Learned estimates of DFT results for materials that may not exist:

| crystal | symmetry | functional | interband contribution to ε2 at 1 eV |
|---|---|---|---|
| La2PtAuAs4 | Amm2 | ML-r2SCAN meta-GGA | 20 |
| intermetallic ZrZn13 | Fm-3c, #226 | ML-r2SCAN meta-GGA | 50 |
| Zr5Nb5Pd2Au8 | P4/mmm | ML-r2SCAN meta-GGA | 42 |
| intermetallic NdY3Tl12 | R-3m, #166 | ML-r2SCAN meta-GGA | 51 |
| intermetallic Au5Ga | Cmmm, #65 | ML-r2SCAN meta-GGA | 31 |
| La2Rh4AsP3 | P-4m2 | ML-r2SCAN meta-GGA | 28 |
| Ca8FeAu2 | C2/m | ML-r2SCAN meta-GGA | 31 |
| Ca2Si6Ge | C2/m, #12 | ML-r2SCAN meta-GGA | 6 |
| intermetallic TiAg4Zn5 | P4/mmm, #123 | ML-r2SCAN meta-GGA | 36 |
| Nb5Mo4Ir | P4/mmm | ML-r2SCAN meta-GGA | 62 |
| intermetallic Pd2Y3 | P-3m1, #164 | ML-r2SCAN meta-GGA | 28 |
| Al3Si3Ni8 | I4/mmm | ML-r2SCAN meta-GGA | 35 |
| copper iridium telluride CuIrTe2 | Cm, #8 | ML-r2SCAN+rVV10 | 17 |
| intermetallic Ca2In3Sn4 | Cmce, #64 | ML-r2SCAN meta-GGA | 56 |
| YAl3Ge3 | R-3 | ML-r2SCAN meta-GGA | 6 |
| YAuSr | P63/mmc | ML-r2SCAN meta-GGA | 25 |
| lanthanum yttrium titanium arsenide La5Y5Ti2As12 | R3m, #160 | ML-r2SCAN meta-GGA | 8 |
| intermetallic Ag2Zn3Al2 | C2/m, #12 | ML-r2SCAN meta-GGA | 57 |
| intermetallic HfOs2 | Ccce, #68 | ML-r2SCAN meta-GGA | 49 |
| Na2Ga15Co4AgGe2 | P3m1, #156 | ML-r2SCAN meta-GGA | 34 |
| intermetallic Y7Ta7W10 | Pmn2_1, #31 | ML-r2SCAN meta-GGA | 42 |
| Pd5Pt2Al5 | Pnna | ML-r2SCAN meta-GGA | 30 |
| intermetallic TiPd6Cu2 | C2/m, #12 | ML-r2SCAN meta-GGA | 55 |
| intermetallic Ni4Nb5Pt2 | C2/m, #12 | ML-r2SCAN meta-GGA | 53 |